Rough figures, taken from calculations and perturbed at random

tetragonal TiO2 (titanium dioxide) (space group No. 141), migration of the Ge(Ti)–V(Ti) pair, anatase, charge state -4 by approximate DFT-HSE06 (remark: The r2SCAN search in 96 sites also met a path whose top is at only about 2.0 eV) -> Em in the (1 0 -1) plane 2.14 eV
orthorhombic Si2N2O (disilicon dinitride oxide) (space group No. 36), Au(i) diffusion, orthorhombic, charge state +1 by approximate DFT-r2SCAN -> migration barrier Em in the [0 0 1] direction 1.13 eV
YOF (space group R-3m), In migration by the interstitial mechanism, rhombohedral, charge +1 by approximate DFT-r2SCAN -> Em in the (0 0 1) plane 1.07 eV
SiC (space group F-43m), Zr migration by the interstitial mechanism, 3C, charge +4 by approximate DFT-HSE06 (remark: In r2SCAN a form with the displaced host atom further from the guest, or the host further rearranged, lies up to 0.5 eV below the lowest compact form) -> migration barrier for 3D percolation 3.03 eV
ZnO (zinc oxide), migration of the C(O)–V(O) pair, charge state 0 by approximate DFT-r2SCAN -> migration barrier for 3D percolation 1.55 eV
cubic CoSi2 (cobalt disilicide) (space group No. 225), migration of the W(Co)–V(Co) pair, fluorite-type by approximate DFT-r2SCAN -> migration barrier for 3D percolation 2.86 eV
Ga2O3 (space group C2/m), Na migration by the interstitial mechanism, β-phase, charge +1 by approximate DFT-r2SCAN -> migration barrier Em in the [0 1 0] direction 0.43 eV
cubic Y2O3 (yttrium oxide) (space group No. 206), migration of the S(O)–V(O) pair, bixbyite, charge state 0 by approximate DFT-HSE06 (remark: At the highest saddle the closed shell isn't the lowest electronic state) -> migration barrier for 3D percolation 2.08 eV
ZrO2 (space group P21/c), Ca migration by the interstitial mechanism, monoclinic, charge +2 by approximate DFT-r2SCAN -> Em in the (-1 0 2) plane 2.46 eV
W (tungsten), C(i) diffusion by approximate DFT-r2SCAN -> migration barrier for 3D percolation 1.35 eV
monoclinic Al2O3 (alumina) (space group No. 12), Sn(i) diffusion, θ-phase, charge state +4 by approximate DFT-r2SCAN (remark: r2SCAN's barrier changed by +0.51 eV from the smaller supercell to the larger, so it may not be converged in the cell's size; In r2SCAN a form with the displaced host atom further from the guest, or the host further rearranged, lies up to 0.4 eV below the lowest compact form; The r2SCAN search in 100 sites also met a path whose top is at only about 1.6 eV) -> migration barrier Em in the [0 0 1] direction 2.28 eV
Rh (rhodium), O(i) diffusion by approximate DFT-r2SCAN -> migration barrier for 3D percolation 1.55 eV
rhombohedral LiTaO3 (lithium tantalate) (space group No. 161), Co(i) diffusion, rhombohedral, charge state +1, unpaired electrons: 2 by approximate DFT-r2SCAN -> Em in the (0 0 1) plane 1.35 eV
Cu (space group Fm-3m), Pt migration by the vacancy mechanism, fcc, on Cu's site, paired with a vacancy of Cu by approximate DFT-r2SCAN -> migration barrier for 3D percolation 0.98 eV
Ge (germanium), migration of the Bi(Ge)–V(Ge) pair, charge state -2, unpaired electrons: 1 by approximate DFT-r2SCAN (remark: At the lowest form or the saddle a carrier is only weakly bound, and spreads over much of the supercell; The program warned of excitonic_instability at the lowest form or on the highest hop, so an electronic state may not be the lowest) -> migration barrier for 3D percolation 1.23 eV
hexagonal WS2 (tungsten disulfide) (space group No. 194), Ga(i) diffusion, bulk 2H, charge state +1 by approximate DFT-HSE06 (remark: r2SCAN's barrier changed by -0.15 eV from the smaller supercell to the larger, so it may not be converged in the cell's size) -> Em in the (0 0 1) plane 1.11 eV
MgO (magnesium oxide), Pt(i) diffusion, charge state +2 by approximate DFT-r2SCAN -> migration barrier for 3D percolation 0.49 eV
cubic BAs (boron arsenide) (space group No. 216), H(i) diffusion, zinc-blende, charge state -1 by approximate DFT-r2SCAN -> migration barrier for 3D percolation 1.28 eV
AlAs (aluminum arsenide), Ru(i) diffusion, charge state +2 by approximate DFT-HSE06 (remark: At the highest saddle the closed shell isn't the lowest electronic state; If the spin changes on the way, to 2 unpaired electrons, the barrier in r2SCAN in the smaller cell could be as low as 2.23 eV; If the spin changes on the way, to 4 unpaired electrons, the barrier in r2SCAN could be as low as 2.14 eV; If the spin changes on the way, to 4 unpaired electrons, the barrier in HSE06 could be as low as 2.14 eV) -> migration barrier for 3D percolation 2.32 eV
trigonal La2O3 (lanthanum oxide) (space group No. 164), migration of the Zr(La)–V(La) pair, hexagonal, charge state -2 by approximate DFT-r2SCAN -> Em in the (0 0 1) plane 2.13 eV
AlN (aluminum nitride), K(i) diffusion, charge state +1 by approximate DFT-r2SCAN (remark: r2SCAN's barrier changed by +0.34 eV from the smaller supercell to the larger, so it may not be converged in the cell's size) -> Em in the (0 0 1) plane 0.7 eV
ZrN (space group Fm-3m), Mn migration by the vacancy mechanism, rock-salt, on Zr's site, paired with a vacancy of Zr by approximate DFT-r2SCAN (remark: The lowest form has the vacancy as far from the guest as the definition allows, so they may repel, and be kept together only by the definition) -> migration barrier for 3D percolation 3.43 eV
Ag (silver), migration of the Sn(Ag)–V(Ag) pair by approximate DFT-r2SCAN -> migration barrier for 3D percolation 0.6 eV
GaP (gallium phosphide), Cr(i) diffusion, charge state +1, unpaired electrons: 5 by approximate DFT-r2SCAN -> migration barrier for 3D percolation 1.17 eV